formula  space group  case  functional  chlorine adsorption energy E_ads at the HSE06-D4 level [eV]
monoclinic TlGeSe₃  P2₁/c, No. 14  (100) facet  an ML model of the study of adsorption in HSE06+D4 (starting from r2SCAN's structures)  0.54